Machine-learning estimates, not calculations

Formula  Symmetry  Case  Theory  Result
monoclinic HfO2  P21/c  Y on Hf's site next to interstitial N  ML-estimated HSE06  binding energy (Fermi level at the host's own trapped hole's level) 0.57 eV
diamond  -  Nb on C's site next to interstitial H  ML-estimated HSE06  charge-conserving binding energy for Nb_C(0) + H_i(0) → Nb_C–H_i(0) 2.48 eV
zinc-blende GaAs  F-43m  single Ta atom replacing Ga adjacent to substitutional Si on the As site  estimated HSE06  energy gain upon Si_As(-1) + Ta_Ga(+1) → Si_As–Ta_Ga(0) 0.45 eV
beta-Si3N4  P63/m  complex of carbon replacing a silicon atom and a zirconium atom occupying a silicon site  ML-predicted HSE06  binding energy (positive if they attract) (C_Si(+1) + Zr_Si(0) → C_Si–Zr_Si(+1)) 1.03 eV
wurtzite GaN  P63mc  La on Ga's site next to Mg on Ga's site  ML-HSE06  binding energy at E_F = the conduction band's bottom 0.04 eV
wurtzite ZnO  -  nearest-neighbour configuration of substitutional In on the Zn site and Ba substituting for Zn  estimated HSE06  binding energy (Fermi level at the valence band's top) -0.01 eV
hafnon, HfSiO4  -  Mo_Hf-Zn_Si pair  ML-HSE06  pair binding energy (Mo_Hf(0) + Zn_Si(-2) → Mo_Hf–Zn_Si(-2)) 0.28 eV
4H-SiC  P63mc  1NN complex of Te on the C sublattice with a single Zn atom replacing C  estimated HSE06  energy lowering upon pairing, Te_C(+2) + Zn_C(-2) → Te_C–Zn_C(0) 1.73 eV
CaF2  Fm-3m  one Ni atom in place of a host Ca atom in the first coordination shell of the P-on-Ca substitution  ML-HSE06  fixed-charge binding energy (q = 0) 1.29 eV
cuprite (Cu2O)  -  I on O's site next to Mg on Cu's site  ML-HSE06  binding energy (attraction positive) for I_O(-1) + Mg_Cu(+1) → I_O–Mg_Cu(0) 1.14 eV
rutile GeO2  -  Si substituting for O with substitutional W on the Ge site as its nearest neighbour  ML-predicted HSE06  binding energy associated with Si_O(+6) + W_Ge(+2) → Si_O–W_Ge(+8) -3.08 eV
α-SnO  P4/nmm  Al substituting for Sn paired with substitutional C on the Sn sublattice  ML-estimated HSE06  complex binding energy for total charge -1 0.2 eV
wurtzite BeO  P63mc  complex of arsenic in place of one beryllium atom and boron in place of one beryllium atom  ML-predicted HSE06  binding energy with the Fermi level at mid-gap -0.4 eV
CuAu-I ordered InGaAs2  P-4m2  Fe on Ga's site next to Te on As's site, an ordered alloy  ML-predicted HSE06  binding energy for all-neutral constituents 0.82 eV
monoclinic ZrO2  -  Cd at a Zr site paired with Cl on the O site  ML-HSE06  reaction energy gain for Cd_Zr(-2) + Cl_O(+1) → Cd_Zr–Cl_O(-1) 1.4 eV
sinoite (Si2N2O)  -  Se atom occupying an O site beside Ge on the Si site  ML-HSE06  binding energy (positive if they attract) (Fermi level at the valence band's top) 0.55 eV